Estimates from a network trained on simulations (not first-principles results)

When MoN on a 3C-SiC(001) substrate is calculated with ML-r2SCAN meta-GGA, the specific interfacial energy is -2.61 J/m².

We ran ML-r2SCAN+rVV10 on Ce(001) on KCl(110) (rock salt structure) (remark: this method failed a lab check) and found that its work of separation (WoS) is 0.47 J/m².

We ran ML-r2SCAN+rVV10 on La-Hf-O-N glass (cation ratio La:Hf = 70:30, N/(N+O) = 0.22) (remark: a learned potential made the glass) and found that its formation energy E_f is -3.22 eV atom⁻¹.

When Si₃GeTe₄ (space group P222, No. 16) is calculated with ML-r2SCAN+rVV10, the average LTC at 300 K excluding isotope scattering, from r2SCAN Boltzmann transport calculations is 2.82 W/m-K.

We ran ML-HSE06 hybrid DFT on Pu₇HfMgAsO₁₃ (space group C2, No. 5) and found that its predicted band gap is 1.30 eV.

When Pt2Si on GaAs(001) is calculated with ML-r2SCAN meta-GGA, the specific interfacial energy is 0.86 J/m².

When the LaAl₀.₇₅Sc₀.₂₅O₃/K₀.₅Ag₀.₅NbO₃ interface, coherently strained to (001)-oriented SrTiO₃ is calculated with an ML model of a dielectric-dependent hybrid+SOC (remark: this method failed a lab check), the valence band discontinuity ΔE_v (positive if higher in LaAl₀.₇₅Sc₀.₂₅O₃) is -0.56 eV.

When amorphous Al₂O₃ with an AlIn overlayer is calculated with ML-r2SCAN meta-GGA (remark: a learned potential made the glass), the unrelaxed work of adhesion is 1.02 J/m².

We ran ML-r2SCAN+U on BaMgNi(PO₄)₂(010) (space group P1̄, No. 2) (from the bulk band edges) and found that its ionisation energy is 6.84 eV.

We ran ML-r2SCAN+rVV10 on cubic TmAu(111) grown on cubic GaN(100) (remark: this method failed a lab check) and found that its work of interfacial separation is 4.16 J/m².

We ran ML-HSE06 hybrid DFT on a selenium-on-zinc antisite defect in BeZnSe₂ (space group I4̄2d, No. 122) (remark: further charges may be stable) and found that its donor level (1+/0) above E_v is 0.73 eV.

When YTiSiOx glass (Y:Ti:Si = 62:19:19) is calculated with an ML model of a learned potential, the mass density (ρ) is 4.54 g/cc.

When an isolated Ti impurity in metallic rhodium (space group Fm3̄m, No. 225) is calculated with ML-r2SCAN meta-GGA, the enthalpy of solution from the pure element is -2.68 eV.

We ran ML-HSE06+SOC on the InGaAs (In content 37.5%)/In₀.₁₂₅Al₀.₆₂₅Ga₀.₂₅P interface, coherently strained to (001)-oriented GaAs (remark: this method failed a lab check) and found that its valence band discontinuity ΔE_v (positive if higher in In₀.₃₇₅Ga₀.₆₂₅As) is 0.85 eV.

We ran ML-r2SCAN+rVV10 on GaInTeOx glass (Ga:In:Te = 53:34:13) (remark: a learned potential made the glass) and found that its formation energy E_f is -1.87 eV atom⁻¹.

When In(101) in contact with Bi₂O₃(1̄01) is calculated with ML-r2SCAN+rVV10 with HSE06 band edges, the n-type Schottky barrier height is 1.21 eV.

When ZrPdTe₂(112) (space group Cmcm, No. 63) is calculated with ML-r2SCAN meta-GGA, the specific surface energy is 0.35 J/m².

When GeMgOx glass (Ge:Mg = 88:12) is calculated with ML-r2SCAN+rVV10 (remark: a learned potential made the glass), the mass density (ρ) is 3.81 g/cc.

When P63/mmc CrSb(10-10) on Fm-3m AgBr(100) is calculated with ML-r2SCAN+rVV10 with HSE06 band edges (remark: this method failed a lab check), the n-type Schottky barrier height is 0.89 eV.

We ran ML-HSE06 hybrid DFT on SmZn2Sn2SbO10 (space group Pnma) (remark: 4f levels left out) and found that its predicted band gap is 3.27 eV.

When MnFeTe₂ (space group P4̄m2, No. 115) is calculated with ML-r2SCAN+U+rVV10 and HSE06, the total (electronic + ionic) dielectric constant is 10.6.

When LiBiP2S6 (space group P-1) is calculated with ML-r2SCAN+rVV10, the total (electronic + ionic) dielectric constant is 23.7.

We ran ML-r2SCAN meta-GGA on SiGeTaPOx glass (Si:Ge:Ta:P = 47:24:17:12) (remark: a learned potential made the glass) and found that its static dielectric constant is 5.83.

We ran ML-r2SCAN meta-GGA on MgAg on a ZnSe(001) substrate and found that its specific interfacial energy is -0.19 J/m².

We ran ML-GGA-PBEsol on La₃Ni₂Sn₃ (space group Cmcm, No. 63) and found that its K_0 is 73 GPa.

We ran ML-r2SCAN+rVV10 on cubic Ge(110) grown on orthorhombic Ca₃SiO(100) (remark: this method failed a lab check) and found that its work of interfacial separation is 1.72 J/m².

We ran ML-r2SCAN meta-GGA on SnGeC₂ (space group I4̄2d, No. 122) (temperature: 300) and found that its average LTC at 300 K excluding isotope scattering, from r2SCAN Boltzmann transport calculations is 118 W/m-K.

When P63/mmc Hf(10-10) on P-4m2 AlInP2(100) [zincblende (110)] is calculated with ML-r2SCAN+rVV10 with HSE06 band edges (remark: this method failed a lab check), the n-type Schottky barrier height is 0.90 eV.

We ran ML-r2SCAN with HSE06 band edges on strontium-site lithium in double perovskite strontium magnesium molybdate (space group I4/m, No. 87) (at the allowed chemical potentials that minimize its formation energy) (remark: further charges may be stable) and found that its defect formation energy at mid-gap is 1.72 eV.

We ran ML-r2SCAN with HSE06 band edges on ScSi on a GaN(0001) substrate (remark: this method failed a lab check) and found that its n-type Schottky barrier height is 0.51 eV.

When N on O's site in BaCO3 (space group Pmmn) is calculated with ML-HSE06 hybrid DFT (remark: further charges may be stable), the acceptor level (0/1-) above E_v is 2.79 eV.

We ran an ML model of a dielectric-dependent hybrid+SOC on the NaSbO₃/KTaO₃ interface, coherently strained to (001)-oriented NaNbO₃ (remark: this method failed a lab check) and found that its conduction band discontinuity ΔE_c (positive if higher in KTaO₃) is 0.90 eV.